Estimated by a model fitted to DFT

ML-r²SCAN+rVV10 run on Fm-3m HgPo (100) with a P-6m2 MoP (10-11) overlayer finished: ideal work of separation = 2 J/m2
ML-r²SCAN+rVV10 run on P-62m CaP (10-10) with an I4/mmm CaO₂ (001) overlayer finished: ideal work of separation = 2.09 J/m2
ML-r²SCAN+rVV10 run on I4/mmm Gd2BiO2(101) on Cmcm LaRh(010) finished: ideal work of separation = 1.29 J/m2
ML-r²SCAN+rVV10 run on I-42d ZnSiAs₂ (100) with a Fm-3m Co₂FeAl (100) overlayer (remark: this method failed a lab check: work of separation) finished: ideal work of separation = 2.7 J/m2
ML-r²SCAN+rVV10 run on Zn(0001) on VSi2(11−21) (C40 structure) (remark: this method has passed no lab check, and failed one on pairs that react) finished: ideal work of separation = 1.78 J/m2
ML-r²SCAN+rVV10 run on Pm-3m LaZn (100) with a Pm-3n W (110) overlayer finished: ideal work of separation = 3.68 J/m2
ML-r²SCAN+rVV10 run on P6/mmm YB2(10-10) on P63mc ZnS(0001)A [4H polytype] (remark: this method failed a lab check: work of separation) finished: ideal work of separation = 2.06 J/m2
ML-r²SCAN+rVV10 run on P-6m2 ZrTe (11-20) with a P4/mmm FePt (100) overlayer finished: ideal work of separation = 2.86 J/m2
ML-r²SCAN+rVV10 run on P4₂/ncm AuI (001) with a P6/mmm MgB₂ (10-11) overlayer (remark: this method failed a lab check: work of separation) finished: ideal work of separation = 0.44 J/m2
ML-r²SCAN+rVV10 run on Ama2 Sr2GeSe4(010) on Ama2 Sr2SnS4(010) finished: ideal work of separation = 1.11 J/m2
ML-r²SCAN+rVV10 run on Pm-3m RuAl(110) on Fd-3m NdPt2(110) finished: ideal work of separation = 3.38 J/m2
ML-r²SCAN+rVV10 run on I4₁md NbAs (001) with a C2/m CuAl (11-2) overlayer finished: ideal work of separation = 3.64 J/m2
ML-r²SCAN+rVV10 run on Pt (001) on top of BaWO₄ (101) (scheelite type) (remark: this method failed a lab check: a work of adhesion's change between two substrates) finished: ideal work of separation = 0.71 J/m2
ML-r²SCAN+rVV10 run on C2/m In₂Ge₂O₇ (010) with a Cmce Ga (001) overlayer (remark: this method failed a lab check: work of separation) finished: ideal work of separation = 1.53 J/m2
ML-r²SCAN+rVV10 run on I4/mcm W₂B (211) with a Fm-3m Al (110) overlayer finished: ideal work of separation = 3.75 J/m2
ML-r²SCAN+rVV10 run on P-31m SrSb₂O₆ (11-20) with a Fm-3m YH₂ (110) overlayer (remark: this method failed a lab check: work of separation) finished: ideal work of separation = 3.03 J/m2
ML-r²SCAN+rVV10 run on Fd-3m MgAl₂O₄ (111) with a P6₃mc MoN (11-20) overlayer (remark: this method failed a lab check: work of separation) finished: ideal work of separation = 2.78 J/m2
ML-r²SCAN+rVV10 run on R-3m RbTbSe₂ (10-14) with a P2₁/c Pt₅Se₄ (001) overlayer (remark: this method failed a lab check: work of separation) finished: ideal work of separation = 0.62 J/m2
ML-r²SCAN+rVV10 run on R-3m CdCl₂ (0001) with a Pm-3m SrHg (100) overlayer (remark: this method failed a lab check: work of separation) finished: ideal work of separation = 1.22 J/m2
ML-r²SCAN+rVV10 run on C2/c LaNbO₄ (010) with an I4/mcm Ba₃SiO₅ (110) overlayer finished: ideal work of separation = 1.53 J/m2
ML-r²SCAN+rVV10 run on Pm-3m KTaO3(100) on Pnma SrZrO3(101) finished: ideal work of separation = 1.24 J/m2
ML-r²SCAN+rVV10 run on P4/nmm PrOI(001) on P-3m1 SrZn2P2(10-11) finished: ideal work of separation = 0.25 J/m2
ML-r²SCAN+rVV10 run on P2₁2₁2 Pd₇Se₄ (010) with an I4/mmm TiGa₃ (112) overlayer finished: ideal work of separation = 2.63 J/m2
ML-r²SCAN+rVV10 run on Fm-3m YP (100) with a Fm-3m Pt (111) overlayer finished: ideal work of separation = 2.8 J/m2
ML-r²SCAN+rVV10 run on Im-3m Ta (110) with a Pm-3m YZn (110) overlayer finished: ideal work of separation = 3.24 J/m2
ML-r²SCAN+rVV10 run on I-43d Cu₁₅Si₄ (100) with a Fd-3m LiGa (100) overlayer finished: ideal work of separation = 2.26 J/m2
ML-r²SCAN+rVV10 run on Cmcm ScSi(010) on Fm-3m RbI(110) (remark: this method failed a lab check: work of separation) finished: ideal work of separation = 0.35 J/m2
ML-r²SCAN+rVV10 run on F-43m NbRuSb (110) with a P4/mmm CoPt (100) overlayer (remark: this method failed a lab check: work of separation) finished: ideal work of separation = 3.64 J/m2
ML-r²SCAN+rVV10 run on P2₁/c Bi₂O₃ (010) with a P-62m Pd₂Ge (10-10) overlayer (remark: this method failed a lab check: work of separation) finished: ideal work of separation = 0.7 J/m2
ML-r²SCAN+rVV10 run on Fm-3m PbS (110) with a P-6m2 ZrTe (10-11) overlayer (remark: this method failed a lab check: work of separation) finished: ideal work of separation = 1.56 J/m2
ML-r²SCAN+rVV10 run on P6₃/mmc La (0001) with a P4/mmm FePt (001) overlayer finished: ideal work of separation = 3.55 J/m2
ML-r²SCAN+rVV10 run on P-43m Cu₃TaS₄ (110) with a Fm-3m Rb₂Se (110) overlayer finished: ideal work of separation = 1.2 J/m2